InAsSb (Sb fraction 0.0625)/In$_{0.5}$Al$_{0.5}$As$_{0.6875}$Sb$_{0.3125}$ heterostructure on InAs(001)
functional: ML-HSE06 + spin-orbit coupling
remark: this method failed a lab check
VBO (InAs$_{0.9375}$Sb$_{0.0625}$ relative to In$_{0.5}$Al$_{0.5}$As$_{0.6875}$Sb$_{0.3125}$): 0.01 eV

copper (111) in contact with Co2Si-structured dinickel silicide (101)
functional: ML-r2SCAN+rVV10
remark: this method failed a lab check
interfacial work of separation: 3.46 J m-2

SrMnO4 (I41/a), (001) surface
functional: ML-r²SCAN
surface energy σ: 0.45 J m-2

titanium nitride (100) (Fm$\bar{3}$m)/terbium arsenide (100) (Fm$\bar{3}$m)
functional: ML-r2SCAN+rVV10
remark: this method failed a lab check
interfacial work of separation: 0.93 J m-2

Pnma Bi2S3(100) on R-3m CdCl2(0001)
functional: ML-r2SCAN+rVV10
remark: this method failed a lab check
interfacial work of separation: 0.18 J m-2

P6/mmm SrAg5(0001) on Fm-3m Na2S(111)
functional: ML-r2SCAN+rVV10 with HSE06 band edges
remark: this method failed a lab check
Schottky barrier height for electrons: 0.91 eV

amorphous 68.5SiO₂·10.5Ta₂O₅·21SrO
functional: ML-r²SCAN
remark: a learned potential made the glass
formation energy E$_{f}$: -3.02 eV atom⁻¹

Cr$_{2}$NbC$_{3}$ (Immm)
functional: ML-r²SCAN
electron-phonon resistivity at 300 K: 55 μΩ cm

B$_{2}$P$_{2}$O$_{7}$F$_{2}$ (P$\bar{3}$)
functional: ML-HSE06
ion-clamped dielectric constant: 2.30

Ba(H$_{2}$PO$_{2}$)$_{2}$ (barium hypophosphite) (Ccce)
functional: ML-HSE06
ion-clamped dielectric constant: 2.53

calcium tungstate (112) (I4$_{1}$/a) on a platinum dioxide (110) (Pnnm) substrate
functional: ML-r2SCAN+rVV10 with HSE06 band edges
VBO (CaWO$_{4}$ relative to PtO$_{2}$): -1.34 eV

glassy (BaO)$_{0.604}$(SiO$_{2}$)$_{0.354}$(Al$_{2}$O$_{3}$)$_{0.042}$
functional: ML-r2SCAN with HSE06's shift
remark: a learned potential made the glass; this method failed a lab check
estimated E$_{Tauc}$: 5.31 eV

LaNb$_{2}$Ge$_{2}$ (I4/mmm)
functional: ML-PBEsol
incompressibility: 122 GPa

Cs$_{4}$ZnSb$_{2}$ (R$\bar{3}$m), substitutional C impurity at the Sb site
functional: ML-r2SCAN with HSE06 band edges
remark: further charges may be stable
acceptor ionization energy (1-/0): 1.38 eV

KCuB$_{6}$PIr$_{2}$ (P4/nmm)
functional: ML-r²SCAN
incompressibility: 105 GPa

W host with Mg solute at T = 550 K
functional: ML-r²SCAN
GB segregation free energy: -0.78 eV